Properties predicted by machine learning for possibly hypothetical materials (not first-principles results)

With ML-r²SCAN+rVV10, we obtain for monolayer α-In2Se3 (octahedral In down) on WSi2(110) an unrelaxed work of separation W<sub>sep</sub> of 1.44 J m-2.
Calculations on the WSSe monolayer (S side down)/Y (0001) interface with ML-r²SCAN+rVV10 yield an unrelaxed work of separation W<sub>sep</sub> of 2.24 J m-2.
Calculations on monolayer HfS2 on Co(0001) with ML-r²SCAN+rVV10 yield an unrelaxed work of separation W<sub>sep</sub> of 1.17 J m-2.
With ML-r²SCAN+rVV10, we obtain for monolayer GaS on MoSi2(110) an unrelaxed work of separation W<sub>sep</sub> of 0.58 J m-2.
Calculations on the ZrS<sub>2</sub> monolayer/ZrSiSe interface with ML-r²SCAN+rVV10 yield an unrelaxed work of separation W<sub>sep</sub> of 0.26 J m-2.
Calculations on the α-In<sub>2</sub>Se<sub>3</sub> monolayer (octahedral In down)/Bi (01-12) interface with ML-r²SCAN+rVV10 yield an unrelaxed work of separation W<sub>sep</sub> of 0.38 J m-2.
Calculations on monolayer WSi2N4 on HfN(100) with ML-r²SCAN+rVV10 yield an unrelaxed work of separation W<sub>sep</sub> of 0.70 J m-2.
With ML-r²SCAN+rVV10, we obtain for the MoSi<sub>2</sub>N<sub>4</sub> monolayer/As (01-12) interface an unrelaxed work of separation W<sub>sep</sub> of 0.32 J m-2.
With ML-r²SCAN+rVV10, we obtain for monolayer BiOBr on TaN(100) an unrelaxed work of separation W<sub>sep</sub> of 0.87 J m-2.
Calculations on the WSSe monolayer (S side down)/AuIn<sub>2</sub> (111) interface with ML-r²SCAN+rVV10 yield an unrelaxed work of separation W<sub>sep</sub> of 0.42 J m-2.
Calculations on the phosphorene monolayer/Sn (101) interface with ML-r²SCAN+rVV10 yield an unrelaxed work of separation W<sub>sep</sub> of 0.45 J m-2.
Calculations on the WSi<sub>2</sub>N<sub>4</sub> monolayer/ZrSiS interface with ML-r²SCAN+rVV10 yield an unrelaxed work of separation W<sub>sep</sub> of 0.32 J m-2.
With ML-r²SCAN+rVV10, we obtain for monolayer phosphorene on HfN(100) an unrelaxed work of separation W<sub>sep</sub> of 1.82 J m-2.
Calculations on the SnSe<sub>2</sub> monolayer/VN (100) interface with ML-r²SCAN+rVV10 yield an unrelaxed work of separation W<sub>sep</sub> of 0.88 J m-2.
With ML-r²SCAN+rVV10, we obtain for the MoS<sub>2</sub> monolayer/Cu (110) interface an unrelaxed work of separation W<sub>sep</sub> of 1.13 J m-2.
With ML-r²SCAN+rVV10, we obtain for the MoSe<sub>2</sub> monolayer/ZrSiS interface an unrelaxed work of separation W<sub>sep</sub> of 0.30 J m-2.